These calculated values have been blurred a little, so none is exact

compound	symmetry	case	functional	remark	result
cubic Y2O3	-	nearest-neighbor pair of a missing O atom and N at an O site	approximate HSE06	-	fixed-charge binding energy for N_O(-1) + v_O(+1) → N_O–v_O(0) 0.34 eV
4H-SiC	-	nearest-neighbour pair of substitutional Si on the C site and a single Al atom replacing Si	approximate HSE06	-	binding energy associated with Al_Si(-1) + Si_C(0) → Al_Si–Si_C(-1) -0.75 eV
bixbyite In2O3	Ia-3	complex of one N atom in place of a host O atom and substitutional Zn on the In site at nearest-neighbour separation	approximate HSE06	-	fixed-charge binding energy for N_O(+2) + Zn_In(-1) → N_O–Zn_In(+1) 2 eV
alpha-SnO	P4/nmm	1NN complex of Ga substituting for Sn with a vacancy on the Sn sublattice	approximate HSE06	-	stabilization energy of the pair in Ga_Sn(+1) + v_Sn(-2) → Ga_Sn–v_Sn(-1) 1.23 eV
monoclinic ZrO2	-	Ge at a site normally held by Zr with a single O vacancy as its nearest neighbour	approximate HSE06	-	binding energy of the -1 complex 1.16 eV
2H-MoS2	P63/mmc	missing S atom beside a missing Mo atom	approximate HSE06	-	binding energy for v_Mo(0) + v_S(0) → v_Mo–v_S(0) 2.36 eV
MgO	Fm-3m	Al on the Mg sublattice adjacent to a single N atom replacing O	approximate HSE06	-	equilibrium binding energy at the conduction band's bottom 0.9 eV
HfZrO4	Pc	Sr substituting for Hf next to W in place of one Hf atom, an ordered alloy	approximate HSE06	some electrons of Sr_Hf–W_Hf(-6) may be the host's own; Sr_Hf–W_Hf(-6) may not be converged; some electrons of W_Hf(-6) may be the host's own; W_Hf(-6) may not be converged; the host may rearrange around W_Hf(-6)	Fermi-level-dependent binding energy at the conduction band's bottom -0.87 eV
beta-Ga2O3	-	Li substituting for Ga and a single Sn atom replacing Ga on neighbouring sites	approximate HSE06	-	binding energy (positive if they attract) (Fermi level at the host's own trapped hole's level) -0.34 eV
c-Si	-	Se substituting for Si and the Ni interstitial side by side	approximate HSE06	-	fixed-charge binding energy (q = 0) 0.16 eV
cuprite Cu2O	-	V_Cu-V_O pair	approximate HSE06	the host may rearrange around v_Cu(0)	complex binding energy for total charge 0 -0.18 eV
wurtzite AlN	-	Y-on-Al substitution and the Y_Al substitutional defect on neighbouring sites	approximate HSE06	-	Fermi-level-dependent binding energy at the valence band's top -0.15 eV
orthorhombic Si2N2O	-	O on N's site next to a vacancy of N	approximate HSE06	some electrons of O_N(-3) may be the host's own; v_N can rearrange into a lower defect	binding energy (Fermi level at the conduction band's bottom) -0.9 eV
2H-WSe2	-	complex of the Mo_W substitutional defect and the P_Se substitutional defect at nearest-neighbour separation	approximate HSE06	-	complex binding energy, Mo_W(0) + P_Se(0) → Mo_W–P_Se(0) -0.02 eV
HfO2	Pca21	nearest-neighbour configuration of one Mg atom in place of a host Hf atom and Ti occupying one Hf site	approximate HSE06	-	energy gain upon Mg_Hf(-2) + Ti_Hf(0) → Mg_Hf–Ti_Hf(-2) 0.49 eV
wurtzite GaN	-	F_i-F_i pair	approximate HSE06	the host may rearrange around F_i–F_i(+2); a lower state of F_i–F_i(+2) may be missing; F_i can rearrange into a lower defect	binding energy of the +2 complex 4.35 eV
cubic GaAs	-	Be_Ga-Si_As complex	approximate HSE06	-	fixed-charge binding energy (q = -1) -0.44 eV
CaF2	Fm-3m	V_Ca defect next to an extra H atom between lattice sites	approximate HSE06	-	binding energy at E_F = mid-gap 1.95 eV
germanium	-	In on Ge's site next to In on Ge's site	approximate HSE06	-	stabilization energy of the pair in In_Ge(-1) + In_Ge(-1) → In_Ge–In_Ge(-2) -0.65 eV
wurtzite ZnO	-	Si on Zn's site next to a vacancy of O	approximate HSE06	-	defect-pair binding energy for Si_Zn(+2) + v_O(0) → Si_Zn–v_O(+2) -0.96 eV
alpha-Al2O3	R-3c	C on O's site next to Zn on Al's site	approximate HSE06	-	binding energy (positive if they attract) (between neutral defects) 2.7 eV
crystalline InGaZnO4, with Ga and Zn ordered in rows	-	vacancy of Ga next to interstitial H	approximate HSE06	the host may rearrange around v_Ga–H_i(+1); the host may rearrange around v_Ga(0); v_Ga can rearrange into a lower defect	pair binding energy for a Fermi level at the valence band's top 1.46 eV
tetragonal SrTiO3	I4/mcm	one La atom in place of a host Sr atom immediately neighbouring one Al atom in place of a host Ti atom	approximate HSE06	sensitive to the host's soft mode; the perfect host can distort, which the reference lacks	binding energy (positive if they attract) (Al_Ti(+1) + La_Sr(+1) → Al_Ti–La_Sr(+2)) 0.01 eV
beta-Si3N4	-	oxygen interstitial beside an aluminum atom occupying a silicon site	approximate HSE06	-	complex binding energy, Al_Si(0) + O_i(0) → Al_Si–O_i(0) 0.64 eV